These calculated values have been blurred a little, so none is exact

{"formula": "monoclinic ZrO2", "sg": "P21/c", "case": "Hf on Zr's site next to interstitial H", "xc": "approximate HSE06", "association energy (neutral pair from neutral constituents, positive if bound) [eV]": -0.34}
{"formula": "m-hafnia", "case": "Ba_{Hf}–Ba_{Hf} complex", "xc": "approximate HSE06", "association energy ((Ba_{Hf}–Ba_{Hf})^{-4} from Ba_{Hf}^{-2} + Ba_{Hf}^{-2}, positive if bound) [eV]": 0.49}
{"formula": "beta-Ga2O3", "sg": "C2/m", "case": "In on Ga's site next to Si on Ga's site", "xc": "approximate HSE06", "association energy ((In_{Ga}–Si_{Ga})^{+1} from In_{Ga}^{0} + Si_{Ga}^{+1}, positive if bound) [eV]": 0.07}
{"formula": "GaN (gallium(III) nitride)", "case": "O_{N}–N_{i} complex", "xc": "approximate HSE06", "association energy (neutral pair from neutral constituents, positive if bound) [eV]": 1.88}
{"formula": "c-boron nitride", "case": "Be_{B}–V_{N} complex", "xc": "approximate HSE06", "remark": "v_N can rearrange into a lower defect", "association energy ((Be_{B}–V_{N})^{-1} from Be_{B}^{-1} + V_{N}^{0}, positive if bound) [eV]": 0.62}
{"formula": "zinc-blende InP", "sg": "F-43m", "case": "O on P's site next to a vacancy of In", "xc": "approximate HSE06", "remark": "O_P–v_In can rearrange into a lower defect; v_In can rearrange into a lower defect", "association energy ((O_{P}–V_{In})^{0} from O_{P}^{+1} + V_{In}^{-1}, positive if bound) [eV]": 1.65}
{"formula": "4H-silicon carbide", "case": "defect pair of Sc on the Si site and vanadium on the Si site", "xc": "approximate HSE06", "association energy (neutral pair from neutral constituents, positive if bound) [eV]": 1.15}
{"formula": "rutile germania", "sg": "P42/mnm, tetragonal", "case": "Sb_{Ge}–V_{Ge} complex", "xc": "approximate HSE06", "remark": "the host may rearrange around Sb_Ge–v_Ge(+3); a lower state of Sb_Ge–v_Ge(+3) may be missing; v_Ge(0) can rearrange into a lower defect; the host may rearrange around v_Ge(0); v_Ge can rearrange into a lower defect", "association energy (Fermi level at the valence band maximum, positive if bound) [eV]": 1.74}
{"formula": "CuAu-I ordered In0.5Ga0.5As", "sg": "P-4m2, tetragonal", "case": "Si_{Ga}–Sn_{In} complex, modeled as an ordered alloy", "xc": "approximate HSE06", "association energy ((Si_{Ga}–Sn_{In})^{+2} from Si_{Ga}^{+1} + Sn_{In}^{+1}, positive if bound) [eV]": -0.4}
{"formula": "wurtzite AlN", "sg": "P63mc", "case": "Sc on Al's site next to interstitial H", "xc": "approximate HSE06", "association energy (neutral pair from neutral constituents, positive if bound) [eV]": -0.15}
{"formula": "Ge (germanium)", "case": "Bi_{Ge}–N_{Ge} complex", "xc": "approximate HSE06", "association energy (Fermi level at the conduction band minimum, positive if bound) [eV]": 1.76}
{"formula": "ZnO (zinc(II) oxide)", "case": "Si_{Zn}–V_{Zn} complex", "xc": "approximate HSE06", "association energy ((Si_{Zn}–V_{Zn})^{0} from Si_{Zn}^{+2} + V_{Zn}^{-2}, positive if bound) [eV]": 2.48}
{"formula": "Si (silicon)", "case": "Pt_{Si}–S_{Si} complex", "xc": "approximate HSE06", "association energy ((Pt_{Si}–S_{Si})^{0} from Pt_{Si}^{-1} + S_{Si}^{+1}, positive if bound) [eV]": 1.83}
{"formula": "ordered Hf0.5Zr0.5O2", "sg": "Pc, monoclinic", "case": "Si_{Hf}–V_{O} complex, modeled as an ordered alloy", "xc": "approximate HSE06", "remark": "some electrons of Si_Hf(-2) may be the host's own", "association energy (Fermi level at the conduction band minimum, positive if bound) [eV]": 0.35}
{"formula": "α-quartz SiO2", "sg": "P3221", "case": "Mg on Si's site next to Sn on Si's site", "xc": "approximate HSE06", "association energy ((Mg_{Si}–Sn_{Si})^{-1} from Mg_{Si}^{-1} + Sn_{Si}^{0}, positive if bound) [eV]": 0.51}
{"formula": "alpha-Al2O3", "sg": "R-3c", "case": "Mg on Al's site next to Si on Al's site", "xc": "approximate HSE06", "remark": "some electrons of Mg_Al–Si_Al(-4) may be the host's own; some electrons of Si_Al(-3) may be the host's own", "association energy (Fermi level at the conduction band minimum, positive if bound) [eV]": -1.04}
{"formula": "bixbyite indium(III) oxide", "sg": "Ia-3, cubic", "case": "C_{O}–W_{In} complex", "xc": "approximate HSE06", "remark": "C_O–W_In(+6) has rearranged away from the named sites; the host may rearrange around C_O–W_In(+6); C_O–W_In(+6) may not be converged; the host may rearrange around C_O(+4); a level of C_O–W_In may be missing", "association energy ((C_{O}–W_{In})^{+6} from C_{O}^{+4} + W_{In}^{+3} + e⁻, positive if bound) [eV]": -2.43}
{"formula": "InGaZnO4 (IGZO)", "sg": "P2/m, monoclinic", "case": "Li_{Zn}–N_{O} complex, modeled as an ordered alloy", "xc": "approximate HSE06", "remark": "N_O(+4) may not be converged", "association energy ((Li_{Zn}–N_{O})^{+3} from Li_{Zn}^{-1} + N_{O}^{+4}, positive if bound) [eV]": 0.88}
{"formula": "rutile stannic oxide", "sg": "P42/mnm, tetragonal", "case": "In_{Sn}–N_{O} complex", "xc": "approximate HSE06", "remark": "N_O(+4) may not be converged; the host may rearrange around N_O(+4)", "association energy ((In_{Sn}–N_{O})^{+3} from In_{Sn}^{-1} + N_{O}^{+4}, positive if bound) [eV]": 2.42}
{"formula": "C (carbon)", "sg": "Fd-3m, cubic", "case": "As_{C}–As_{C} complex", "xc": "approximate HSE06", "remark": "As_C–As_C(0) has rearranged away from the named sites; the host may rearrange around As_C–As_C(0); As_C–As_C(0) may not be converged", "association energy (neutral pair from neutral constituents, positive if bound) [eV]": 0.7}
{"formula": "rhombohedral LAO", "sg": "R-3c, rhombohedral", "case": "Ca_{La}–Ca_{La} complex", "xc": "approximate HSE06", "association energy ((Ca_{La}–Ca_{La})^{+1} from Ca_{La}^{0} + Ca_{La}^{+1}, positive if bound) [eV]": -0.07}
{"formula": "zircon-type hafnium orthosilicate", "case": "La_{Hf}–Y_{Hf} complex", "xc": "approximate HSE06", "remark": "a lower state of La_Hf–Y_Hf(+1) may be missing", "association energy ((La_{Hf}–Y_{Hf})^{+1} from La_{Hf}^{+1} + Y_{Hf}^{0}, positive if bound) [eV]": -0.22}
{"formula": "GaSb (gallium antimonide)", "case": "V_{Ga}–V_{Sb} complex", "xc": "approximate HSE06", "remark": "v_Sb can rearrange into a lower defect", "association energy (neutral pair from neutral constituents, positive if bound) [eV]": 2.3}
{"formula": "zinc-blende ZnSe", "sg": "F-43m", "case": "Li on Zn's site next to a vacancy of Se", "xc": "approximate HSE06", "association energy ((Li_{Zn}–V_{Se})^{-1} from Li_{Zn}^{-1} + V_{Se}^{0}, positive if bound) [eV]": 0.48}